Neural-network predictions for real and hypothetical materials

ML-HSE06 with spin–orbit coupling run on Ge–SiGe (Ge fraction 0.03125) heterointerface, (001) orientation, at the in-plane lattice constant of Si₀.₃₁₂₅Ge₀.₆₈₇₅ (remark: this method failed a lab check) finished: CBM of Si₀.₉₆₈₇₅Ge₀.₀₃₁₂₅ relative to Ge = -0.7 eV
ML-HSE06 with spin–orbit coupling run on Al0.8125Ga0.1875P/In0.1875Al0.8125As0.25P0.75 on Ge(110) (remark: this method failed a lab check) finished: CBM of In₀.₁₈₇₅Al₀.₈₁₂₅As₀.₂₅P₀.₇₅ relative to Al₀.₈₁₂₅Ga₀.₁₈₇₅P = 0.1 eV
ML-HSE06 with spin–orbit coupling run on GaAsP (P fraction 0.5625)–InAlAs (In fraction 0.1875) heterointerface, (110) orientation, at the in-plane lattice constant of GaAs (remark: this method failed a lab check) finished: CBM of In₀.₁₈₇₅Al₀.₈₁₂₅As relative to GaAs₀.₄₃₇₅P₀.₅₆₂₅ = -0.1 eV
ML-HSE06 with spin–orbit coupling run on GaAs₀.₆₈₇₅P₀.₂₅Sb₀.₀₆₂₅–SiGe (Ge fraction 0.96875) heterointerface, (001) orientation, at the in-plane lattice constant of GaAs (remark: this method failed a lab check) finished: CBM of Si₀.₀₃₁₂₅Ge₀.₉₆₈₇₅ relative to GaAs₀.₆₈₇₅P₀.₂₅Sb₀.₀₆₂₅ = -0.1 eV
ML-HSE06 with spin–orbit coupling run on In0.125Al0.125Ga0.75P/AlAs0.1875P0.8125 on AlP(001) (remark: this method failed a lab check) finished: CBM of AlAs₀.₁₈₇₅P₀.₈₁₂₅ relative to In₀.₁₂₅Al₀.₁₂₅Ga₀.₇₅P = -0.5 eV
ML-HSE06 with spin–orbit coupling run on InGaAs (In fraction 0.5)–GaPSb (Sb fraction 0.625) heterointerface, (001) orientation, at the in-plane lattice constant of GaAs (remark: this method failed a lab check) finished: CBM of GaP₀.₃₇₅Sb₀.₆₂₅ relative to In₀.₅Ga₀.₅As = 0.6 eV
ML-HSE06 with spin–orbit coupling run on In0.375Ga0.625As0.125Sb0.875/GaSb on In0.0625Ga0.9375Sb(001) (remark: this method failed a lab check) finished: CBM of GaSb relative to In₀.₃₇₅Ga₀.₆₂₅As₀.₁₂₅Sb₀.₈₇₅ = 0.2 eV
ML-HSE06 with spin–orbit coupling run on ZnS0.9375Te0.0625/Zn0.8125Cd0.1875S on Hg0.1875Zn0.8125S(001) (remark: this method failed a lab check) finished: CBM of Zn₀.₈₁₂₅Cd₀.₁₈₇₅S relative to ZnS₀.₉₃₇₅Te₀.₀₆₂₅ = -0.2 eV
ML-HSE06 with spin–orbit coupling run on In0.125Ga0.875As/Hg0.3125Zn0.6875S on Ge(110) (remark: this method failed a lab check) finished: CBM of Hg₀.₃₁₂₅Zn₀.₆₈₇₅S relative to In₀.₁₂₅Ga₀.₈₇₅As = -0.4 eV
ML-HSE06 with spin–orbit coupling run on MgSSe (Se fraction 0.3125)–Ge heterointerface, (110) orientation, at the in-plane lattice constant of Si (remark: this method failed a lab check) finished: CBM of Ge relative to MgS₀.₆₈₇₅Se₀.₃₁₂₅ = -0.4 eV
ML-HSE06 with spin–orbit coupling run on Hg₀.₄₃₇₅Cd₀.₅₆₂₅Se₀.₈₁₂₅Te₀.₁₈₇₅–GaSb heterointerface, (110) orientation, at the in-plane lattice constant of InAs₀.₉₃₇₅Sb₀.₀₆₂₅ (remark: this method failed a lab check) finished: CBM of GaSb relative to Hg₀.₄₃₇₅Cd₀.₅₆₂₅Se₀.₈₁₂₅Te₀.₁₈₇₅ = 0.9 eV
ML-HSE06 with spin–orbit coupling run on CdSe/ZnSe0.3125Te0.6875 on InP(001) (remark: this method failed a lab check) finished: CBM of ZnSe₀.₃₁₂₅Te₀.₆₈₇₅ relative to CdSe = 1.1 eV